ZnIn2SiAg2Te2S5 (P21), temperature: 300; ML-r2SCAN+rVV10; mean lattice thermal conductivity with one isotope of each element at 300 K by the Boltzmann equation in r2SCAN 0.8 W/(m K)